Estimated by a model fitted to DFT

According to surrogate HSE, a S_N-Oᵢ pair in β-silicon nitride (space group P6₃/m) has a complex binding energy (positive means attraction) for (S_N-Oᵢ)• formed from S_N• + Oᵢ× of 0.83 eV.